junction between β-In₀.₅Al₀.₅GaO₃ and β-Ga₂O₃ (substrate: β-In₀.₂₅Ga₁.₇₅O₃(010)) | an ML model of a dielectric-dependent hybrid + SOC (remark: this method failed a lab check) | valence band offset Ev(β-Al₀.₅In₀.₅GaO₃) − Ev(β-Ga₂O₃): 0.17 eV
junction between LaGaO₃ and CaSnO₃ (substrate: SrTiO₃(001)) | an ML model of a dielectric-dependent hybrid + SOC (remark: this method failed a lab check) | valence band offset Ev(LaGaO₃) − Ev(CaSnO₃): 0.70 eV
junction between NaNb₀.₇₅Ta₀.₂₅O₃ and LaLuO₃ (substrate: La₀.₅Bi₀.₅Al₀.₅Sc₀.₅O₃(001)) | an ML model of a dielectric-dependent hybrid + SOC (remark: this method failed a lab check) | valence band offset Ev(NaTa₀.₂₅Nb₀.₇₅O₃) − Ev(LaLuO₃): -0.61 eV
junction between BaSn₀.₂₅Hf₀.₇₅O₃ and LaIn₀.₂₅Sc₀.₇₅O₃ (substrate: SrTiO₃(001)) | an ML model of a dielectric-dependent hybrid + SOC (remark: this method failed a lab check) | valence band offset Ev(BaHf₀.₇₅Sn₀.₂₅O₃) − Ev(LaSc₀.₇₅In₀.₂₅O₃): -0.52 eV
junction between PbHfO₃ and LaIn₀.₅Al₀.₅O₃ (substrate: CaZr₀.₅Ti₀.₅O₃(001)) | an ML model of a dielectric-dependent hybrid + SOC (remark: this method failed a lab check) | valence band offset Ev(PbHfO₃) − Ev(LaAl₀.₅In₀.₅O₃): 1.02 eV
junction between NaNbO₃ and PbTiO₃ (substrate: SrHf₀.₅Ge₀.₅O₃(001)) | an ML model of a dielectric-dependent hybrid + SOC (remark: this method failed a lab check) | valence band offset Ev(NaNbO₃) − Ev(PbTiO₃): -1.10 eV
junction between Sr₀.₅Ba₀.₅HfO₃ and BaTi₀.₇₅Sn₀.₂₅O₃ (substrate: SrSnO₃(001)) | an ML model of a dielectric-dependent hybrid + SOC (remark: this method failed a lab check) | valence band offset Ev(Ba₀.₅Sr₀.₅HfO₃) − Ev(BaSn₀.₂₅Ti₀.₇₅O₃): -0.48 eV
junction between Pb₀.₅Sr₀.₅ZrO₃ and BaGe₀.₅Sn₀.₅O₃ (substrate: PbZrO₃(001)) | an ML model of a dielectric-dependent hybrid + SOC (remark: this method failed a lab check) | valence band offset Ev(Sr₀.₅Pb₀.₅ZrO₃) − Ev(BaSn₀.₅Ge₀.₅O₃): 0.90 eV
junction between YLuO₃ and Ba₀.₅Sr₀.₅Hf₀.₂₅Ti₀.₇₅O₃ (substrate: SrSnO₃(001)) | an ML model of a dielectric-dependent hybrid + SOC (remark: this method failed a lab check) | valence band offset Ev(YLuO₃) − Ev(Ba₀.₅Sr₀.₅Hf₀.₂₅Ti₀.₇₅O₃): 0.26 eV
BaTi0.75Ge0.25O3/La0.5Y0.5Sc0.5In0.5O3 on GdScO3(001) | an ML model of a dielectric-dependent hybrid + SOC (remark: this method failed a lab check) | valence band offset Ev(BaTi₀.₇₅Ge₀.₂₅O₃) − Ev(La₀.₅Y₀.₅Sc₀.₅In₀.₅O₃): 0.22 eV
Ba0.5Pb0.5SnO3/PbSn0.5Ti0.5O3 on GdScO3(001) | an ML model of a dielectric-dependent hybrid + SOC (remark: this method failed a lab check) | valence band offset Ev(Ba₀.₅Pb₀.₅SnO₃) − Ev(PbSn₀.₅Ti₀.₅O₃): -0.70 eV
junction between β-AlGa₀.₇₅In₀.₂₅O₃ and β-Ga₀.₅Al₁.₅O₃ (substrate: β-Al₀.₅Ga₁.₅O₃(001)) | an ML model of a dielectric-dependent hybrid + SOC (remark: this method failed a lab check) | valence band offset Ev(β-AlIn₀.₂₅Ga₀.₇₅O₃) − Ev(β-Al₁.₅Ga₀.₅O₃): 0.19 eV
junction between PbSnO₃ and CaTiO₃ (substrate: AgNbO₃(001)) | an ML model of a dielectric-dependent hybrid + SOC (remark: this method failed a lab check) | valence band offset Ev(PbSnO₃) − Ev(CaTiO₃): 0.51 eV
junction between β-AlGa₀.₇₅In₀.₂₅O₃ and β-Al₁.₂₅In₀.₂₅Ga₀.₅O₃ (substrate: β-Al₀.₇₅In₀.₅Ga₀.₇₅O₃(010)) | an ML model of a dielectric-dependent hybrid + SOC (remark: this method failed a lab check) | valence band offset Ev(β-AlIn₀.₂₅Ga₀.₇₅O₃) − Ev(β-Al₁.₂₅In₀.₂₅Ga₀.₅O₃): 0.07 eV
β-Al0.5In0.25Ga1.25O3/β-Al1.25In0.25Ga0.5O3 on β-AlGaO3(001) | an ML model of a dielectric-dependent hybrid + SOC (remark: this method failed a lab check) | valence band offset Ev(β-Al₀.₅In₀.₂₅Ga₁.₂₅O₃) − Ev(β-Al₁.₂₅In₀.₂₅Ga₀.₅O₃): 0.30 eV
junction between β-Ga₁.₇₅In₀.₂₅O₃ and β-AlGaO₃ (substrate: β-Lu₁.₂₅In₀.₅Ga₀.₂₅O₃(2̄01)) | an ML model of a dielectric-dependent hybrid + SOC (remark: this method failed a lab check) | valence band offset Ev(β-In₀.₂₅Ga₁.₇₅O₃) − Ev(β-AlGaO₃): 0.16 eV